Estimates, from a fitted model

For each compound: ML-estimated atomic volume Ω [Å³]; ML-estimated melting point T_m [K]; ML-estimated thermal conductivity λ [W/(m K)]
CrTaZrO6: 11.31 2420 4.43
Cs2Ga2As2O9: 17.90 1236 2.12
CuAlB4H8F4: 9.83 455 2.01
Ho21K6ClO34: 15.04 2331 2.17
K0.99Cs0.01Au2: 22.5 1150 39.1
Ce5Mn6Ni4Ge10: 17.74 1456 5.3
Zn4Ge12Cl: 20.9 743 9.3
HfNb3Te6: 25.3 1755 1.58
Pb6PdAu4O9F8: 15.74 951 1.10
Fe2H4C15Se0.05S1.95O6: 14.51 694 3.76
Au2Al4Gd (space group Pnma, No. 62): 18.46 1512 21.9
SiH6C2IBr3O: 18.75 362 1.13
Na2Fe(SO4)2 (space group P21/c): 12.27 953 2.39
Y2Sb5 (space group P21/m, No. 11): 27.6 1319 9.8
Sb2Ba2S5: 28.0 1171 0.91
Bi6Ta6EuCa3O28: 13.44 1659 1.28
Na1.94Cs0.06ZnFeC6N6: 15.73 758 1.97
B0.2As1.8Pt5: 15.27 1295 4.29
Si4Rh: 15.06 1327 12.0
Pd4CuNbK2: 20.3 1115 29.9
Si3Hg2As2H4O15: 11.18 890 1.84
NiAl4K11F25: 15.36 1127 1.67
InO: 17.51 1596 21.2
NiBr0.1Cl0.9: 18.29 838 3.59
LuO: 13.05 2809 26.0
Mn3CeCa4O12: 11.38 1893 2.52
Na2CoH4BrO4 (space group P4/nmm): 12.07 759 1.69
CaP4Se2: 22.8 1006 2.69
Cr2Li14N8S: 10.10 1294 4.41
Tl3Ge5F19 (space group I4cm): 15.97 579 0.99
Er5Nd4Ge2ClO17: 14.33 2115 1.85
TcCl4O: 24.7 378 1.47